Wherever a method is named below, the value is a machine-learned estimate of what it would give, not a calculation or measurement. Some random noise has been added.

Note that the ML-estimated r2SCAN work of adhesion (energy per area to part the interface into relaxed surfaces, leaving the impurity where the energy is lower) for Bi(0001)/Sc-ended ScB2(0001) (aluminium diboride structure) with 9.9e14 atoms/cm² of O between film and substrate (remark: not checked against measurements) is about 0.0 J/m2.
The ML-estimated r2SCAN+rVV10 data give the separation energy per unit area (after relaxation, impurity kept on the side that minimizes the energy) for a layer of Rh(111) on a substrate of rock salt-type LiF(001) with C at a dose of 8.1e14 cm^-2 sandwiched between them (remark: this method failed a lab check: a work of adhesion's change between two substrates) as about 0.3 J/m².
The relaxed work of separation (impurity left on the energetically preferred surface) for Ag(001) in contact with MgF2(100) (rutile structure) across an interface containing 8.3 Al atoms per square nanometre (remark: this method failed a lab check: a work of adhesion's change between two substrates), according to ML-estimated r2SCAN+rVV10, is 0.5 J/m².
Going by ML-estimated r2SCAN+rVV10, the relaxed work of adhesion for the Pd(111)-on-ZnO(10-10) (wurtzite structure) interface carrying Mn at a dose of 1.4e15 cm^-2 (remark: this method failed a lab check: a work of adhesion's change between two substrates) should be about 2.8 J/m2.
System: the TiN(001)/WC-ended W2C(110) (ζ-Fe2N structure) junction incorporating O at 0.17 monolayer coverage (remark: this method has passed no lab check, and failed one on pairs that react); functional: ML-estimated r2SCAN+rVV10; work of separation after relaxation: 1.9 J/m².
At the ML-estimated r2SCAN level, the relaxed work of separation (cost per unit area of detaching the film, with the impurity on the more favourable face) for the Au(111)/zinc blende-type SiC(110) boundary decorated with H at 3/4 monolayer coverage (remark: not checked against measurements) is 0.3 J/m².
Note on an interface holding Mn at an areal density of 11.0 nm^-2 between Re(0001) and Ta-ended Ta2B(001) (CuAl2 structure) (remark: not checked against measurements): film-substrate work of separation (including relaxation, with the impurity remaining on the surface where it is more stable) with ML-estimated r2SCAN is 4.69 J/m2.
This section concerns the Os(0001)/TaN(10-11) (ε-TaN structure) boundary decorated with O at 9.0 atoms per nm² (remark: not checked against measurements), whose relaxed work of separation (impurity left on the energetically preferred surface) in ML-estimated r2SCAN is 0.33 J/m².
With ML-estimated r2SCAN, the relaxed separation energy per unit area for the Al(111)/MoSi2(001) (molybdenum disilicide structure) stack with 0.17 ML of F between the layers (remark: not checked against measurements) is 1.1 J/m².
Going by ML-estimated r2SCAN+rVV10, the relaxed work of separation (impurity left on the energetically preferred surface) for a film of Ag(111) on TaN(10-11) (ε-TaN structure) with 7.2 C atoms per square nanometre at the interface (remark: this method has passed no lab check, and failed one on pairs that react) should be about 1.6 J/m².
For a layer of Au(111) on a substrate of Mo-ended A15-type Mo3Si(001) with a sheet density of 1.4e15 F atoms per cm² sandwiched between them (remark: this method has passed no lab check, and failed one on pairs that react), we find the ML-estimated r2SCAN+rVV10 interfacial work of separation to be 0.4 J/m2.
For the relaxed separation work of the CuZn(110)/baddeleyite-type HfO2(111) junction incorporating an amount of Cl equivalent to 3/4 ML (remark: not checked against measurements), ML-estimated r2SCAN yields 0.3 J/m².
Property: relaxed film-substrate work of separation; system: Nb(110)/wurtzite-type GaN(10-10) with 1/4 ML of Cr between film and substrate (remark: not checked against measurements); ML-estimated r2SCAN value: about 2.4 J/m2.
Modelling the In(101)-on-polar orthorhombic hafnia-type HfO2(100) interface carrying C impurities at 2.6e14 cm⁻² (remark: this method failed a lab check: a work of adhesion's change between two substrates) with ML-estimated r2SCAN+rVV10, one finds that the relaxed interfacial work of separation is about 0.59 J/m2.
The relaxed separation work that ML-estimated r2SCAN assigns to the Mo(110)/B-ended TiB2(0001) (aluminium diboride structure) interface with Cl at a coverage of 3/4 ML (remark: not checked against measurements) is 0.34 J/m².
